Surrogate-model predictions for known or invented materials (not simulated directly)

## Mg2Ba3Sb3 (P6_3/mcm, No. 193)
ML-r²SCAN+rVV10 results
volumetric mass density: 4.85 g/cm^3